# Values estimated by a neural network for known or invented materials (not first-principles results)

ML-r2SCAN+rVV10 run on Ag5As6Au5S6 [P4/nbm] (remark: without LO-TO splitting) finished: highest optical phonon frequency at Γ = 352 cm-1
ML-DFT (r2SCAN) run on Sc2Pt3Pb2 [C2/m] finished: incompressibility = 91 GPa
ML-hybrid DFT (HSE06) run on Li4Cd6Sn3P4O22 [P21/c] finished: estimated electronic band gap = 3.37 eV
ML-DFT (r2SCAN) run on BaYbAgS3 [Cmcm] finished: estimated electronic band gap = 0.04 eV
ML-DFT (r2SCAN) run on monoclinic Sn3Ti12ZrO32 [C2] finished: direction-averaged phonon thermal conductivity of the isotopically pure crystal at room temperature from the Boltzmann transport equation with r2SCAN = 3.5 W m-1 K-1
ML-DFT (r2SCAN) run on orthorhombic PdHf2Te6(100) surface [Cmce] finished: E_surf = 0.08 J/m²
ML-r2SCAN+rVV10 run on orthorhombic Zn2Ba3O5 [Cmcm] finished: incompressibility = 89 GPa
ML-DFT (r2SCAN) run on orthorhombic SrAsGe2 [Pnma] finished: formation energy per atom = -0.51 eV per atom
ML-DFT (r2SCAN) run on amorphous Si0.61Al0.39OxNy (N/(N+O) = 0.58) (remark: a learned potential made the glass) finished: static dielectric constant = 8.2
ML-r2SCAN+rVV10 with HSE06 band edges run on LaNi2(110) [Fd-3m]/Ca4Bi2O(001) [I4/mmm] Schottky contact (remark: this method failed a lab check) finished: E_c − E_F at the interface = 0.48 eV
ML-HSE06 with spin–orbit coupling run on interface of gallium arsenide with gallium phosphide on a (001) GaAs0.75Sb0.25 substrate (remark: this method failed a lab check) finished: conduction band discontinuity ΔE_c (positive if higher in GaP) = 0.06 eV
ML-r2SCAN+rVV10 run on single-layer tungsten diselenide supported on copper(111) finished: work per unit area to rigidly separate the interface = 0.78 J/m²
ML-r2SCAN+rVV10 run on tetragonal AlY2CaO5Cl [P4/nmm] finished: electron effective mass m* = 0.70 mₑ
ML-r2SCAN+rVV10 run on amorphous Ta82Hf11Mg7 oxide (remark: a learned potential made the glass) finished: modulus of elasticity in tension = 98 GPa
ML-r2SCAN on a learned potential's paths run on La2SnAs [R-3m], La migration by the vacancy mechanism, path: the easiest finished: migration energy barrier = 1.65 eV
ML-r2SCAN with HSE06 band edges run on niobium-tin deposited on AlGaN2(0001) (remark: this method failed a lab check) finished: E_c − E_F at the interface = 1.25 eV
ML-DFT (r2SCAN) run on crystalline Zr3TaC4/amorphous alumina interface (remark: a learned potential made the glass) finished: unrelaxed W_ad = 1.37 J/m²
ML-DFT (r2SCAN) run on W3N/amorphous zirconia interface (remark: a learned potential made the glass; this method failed a lab check) finished: effective work function of the metal on the dielectric = 4.04 eV
ML-r2SCAN with hybrid band edges run on amorphous Al2Ge2O7 deposited on Si3Ge (remark: a learned potential made the glass; this method failed a lab check) finished: CBO (barrier for electrons) = 1.00 eV
ML-r2SCAN+rVV10 with HSE06 band edges run on Co2MnSi(211) [Fm-3m]/alumina(01-12) [R-3c] Schottky contact (remark: this method failed a lab check) finished: E_c − E_F at the interface = 3.78 eV
ML-r2SCAN+U run on monoclinic Cr4HfMg12O18 [P2/m] finished: G = 105 GPa
ML-hybrid DFT (HSE06) run on rhombohedral Fe2S3 [R-3c] finished: estimated electronic band gap = 0.98 eV
ML-r2SCAN+rVV10 with HSE06 band edges run on iridium oxide (100) [P42/mnm]/barium stannate (100) [Pm-3m] Schottky contact, fit 2 (remark: this method failed a lab check) finished: E_c − E_F at the interface = 0.12 eV
ML-r2SCAN+U run on trigonal TiNb2O6 [P3121] finished: incompressibility = 223 GPa
ML-DFT (r2SCAN) run on trigonal BiAg3CuSr [P-3m1] finished: incompressibility = 57 GPa
ML-r2SCAN+rVV10 run on orthorhombic SrGeO2(010) surface [Pmmn] finished: E_surf = 0.44 J/m²
ML-DFT (r2SCAN) run on rhombohedral Sn3Ga12Zn6Al2Gd [R3m] finished: electrical resistivity at 300 K = 29.7 μΩ·cm
ML-r2SCAN+rVV10 run on K3PaSe8 [I-42m], (102) surface finished: E_surf = 0.32 J/m²
ML-DFT (r2SCAN) run on orthorhombic Co2MnY2(010) surface [Cmce] finished: E_vac − E_F = 2.85 eV
an ML model of a dielectric-dependent hybrid with spin–orbit coupling run on interface of β-Ga1.5Al0.5O3 with β-Al1.25In0.5Ga0.25O3 on a (001) β-Ga2O3 substrate (remark: this method failed a lab check) finished: valence band discontinuity ΔE_v (positive if higher in β-Al0.5Ga1.5O3) = 0.12 eV
ML-DFT (r2SCAN) run on rhombohedral Cu17Ga34Pa4Hf2 [R-3m] finished: G = 58 GPa
ML-r2SCAN+rVV10 with HSE06 band edges run on zinc sulfide (10-10) [P63mc]/barium zincate (101) [Pnma] heterostructure finished: valence band discontinuity ΔE_v (positive if higher in ZnS) = 0.26 eV